Estimates for ideal, clean interfaces

Compound; Functional; Ideal work of separation [J/m^2]
rhombohedral Sr₂NI(10-14) on top of hexagonal BaAgP(0001); surrogate r2SCAN+rVV10; 0.48
orthorhombic InPO₄(011) on top of tetragonal BaO₂(001); surrogate r2SCAN+rVV10; 0.64